Surrogate-model predictions

Task: estimate the ML-estimated r2SCAN result for interstitial vanadium diffusion in Hf1 O2 [P2$_{1}$/c, no. 14] (monoclinic, q=+2).
Answer: migration barrier 2.82 eV

Task: estimate the estimated HSE06 result for the Sc_Si substitutional defect and Sn on the C sublattice on neighbouring sites in 4H-SiC (remark: shallow levels aren't counted).
Answer: transition level for +1/0 relative to the VBM 0.96 eV